Values estimated by a neural network for materials that may not exist:

ML-r²SCAN+rVV10 run on melt-quenched amorphous Al0.54La0.34Nb0.12O1.62 (remark: a learned potential made the glass) finished: energy of formation = -3.39 eV/atom
ML-r²SCAN+rVV10 run on melt-quenched amorphous As0.08Se0.69S0.23 (remark: a learned potential made the glass) finished: energy of formation = 0.08 eV/atom
ML-r²SCAN+rVV10 run on melt-quenched amorphous Al0.68Ti0.32O1.66 (remark: a learned potential made the glass) finished: energy of formation = -3.25 eV/atom
ML-r²SCAN+rVV10 run on melt-quenched amorphous Zr0.59Ti0.29Si0.12O2 (remark: a learned potential made the glass) finished: energy of formation = -3.47 eV/atom
ML-r2SCAN run on a-Co0.66Fe0.12B0.22 (remark: a learned potential made the glass) finished: energy of formation = 0.01 eV/atom
ML-r²SCAN+rVV10 run on melt-quenched amorphous Sn0.14Te0.65S0.21 (remark: a learned potential made the glass) finished: energy of formation = -0.01 eV/atom
ML-r²SCAN+rVV10 run on melt-quenched amorphous Al0.17Ge0.35Te0.1Se0.38 (remark: a learned potential made the glass) finished: energy of formation = -0.36 eV/atom
ML-r²SCAN+rVV10 run on amorphous Ta46Ti24Sc17Si13 oxide (remark: a learned potential made the glass) finished: energy of formation = -3.20 eV/atom
ML-r²SCAN+rVV10 run on amorphous Ba88La12 oxide (remark: a learned potential made the glass) finished: energy of formation = -2.87 eV/atom
ML-r²SCAN+rVV10 run on melt-quenched amorphous Ag0.31As0.2Se0.49 (remark: a learned potential made the glass) finished: energy of formation = -0.04 eV/atom
ML-r²SCAN+rVV10 run on melt-quenched amorphous Sn0.49Hf0.27In0.18Ge0.06O1.91 (remark: a learned potential made the glass) finished: energy of formation = -2.29 eV/atom
ML-r²SCAN+rVV10 run on melt-quenched amorphous silicon yttrium aluminum boron oxynitride (Y/(Si+Y+Al+B) = 0.13, Al/(Si+Y+Al+B) = 0.09, B/(Si+Y+Al+B) = 0.06, N/(N+O) = 0.18) (remark: a learned potential made the glass) finished: energy of formation = -2.68 eV/atom